Surrogate-model predictions

HfO2 (space group Pca21), Re on Hf's site next to interstitial Cu / ML-estimated HSE06 / binding energy of the complex (Re_Hf′′ + Cu_i^{•} -> (Re_Hf-Cu_i)′, energy cost of separating the pair) 1.31 eV